# Approximate values from a learned model

* Ba2AlGe3 [Fmmm]: ML-r²SCAN solar absorptance of an opaque sample 51.5 %